At the ML-r²SCAN+rVV10 level, glassy Y$_2$O$_3$-P$_2$O$_5$-SiO$_2$ (molar ratio 30.4:29.6:40) (remark: a learned potential made the glass) shows an energy of formation ΔE$_f$ of -3.14 eV/atom.
According to ML-r²SCAN, glassy Ta$_2$O$_5$-SiO$_2$-SrO (molar ratio 47.1:38.2:14.7) (remark: a learned potential made the glass) has a total dielectric constant (electronic + ionic) of 12.9.
According to ML-r²SCAN, Mo$_2$V$_3$O$_{12}$ (space group Pbcn) has a shear modulus μ of 34.3 GPa.
At the ML-r²SCAN+rVV10 level, SrAs$_3$S$_3$Cl$_5$ (space group P2) shows a heat of formation of -1.03 eV/atom.
According to ML-r²SCAN, UNiO$_4$ (space group R$\bar{3}$m) has an electron effective mass of 6.5 m_0.
According to ML-RPBE, the (0001) surface of CaRu2 (space group P63/mmc) has a DFT (RPBE) adsorption energy for S* of -2.60 eV.
At the ML-r²SCAN+rVV10 level, the (112) surface plane of NbThGe$_2$ (space group Pnma) shows a specific surface energy of 1.55 J/m2.
According to ML-HSE06 + SOC, the interface of Ga$_{0.4375}$In$_{0.5625}$P with Al$_{0.6875}$In$_{0.3125}$P, strained to InP (001) (remark: this method failed a lab check) has a CBO (In$_{0.3125}$Al$_{0.6875}$P relative to In$_{0.5625}$Ga$_{0.4375}$P) of 0.07 eV.